Estimates, from a fitted model

Table. ML-estimated formation enthalpy [eV atom⁻¹].
AlSeO3: -2.11
Tb5Sb3: -1.14
Cr2 O11 S4: -1.58
Cs2Se2: -1.15
Cs8 Ge1 S6 (No. 33): -1.29
Al11 O24 Ta3: -3.31
Na2SeS4: -0.61
Nb0.9947Ti0.0053 (No. 229): -0.04
I4 Zr1: -1.01
Ga3 Ho5: -0.61
Eu1 Na1 O2: -2.81
Ag3 Nb4 S10 Ti1: -1.01
Li3GaH6: -0.22
RbPb4: -0.18
Ca1 N1 Na1: -0.53
Cs2PbF4: -2.66
Ag3 As4 Li9: -0.59
Al2 Rb4 S5: -1.52
Rh3 Si5: -0.60
BiS0.54Te0.46Br: -0.50
Pb2 Pr2 Se7: -1.18
H3 O4 Rh1 Tl2: -0.86
Cu2SO3: -0.92
Be1 O4 W1: -2.51